film of K2Se(111) on NdPdBi(110); ML-r²SCAN+rVV10 (remark: this method failed a lab check); work of separation per unit area: 0.57 J/m2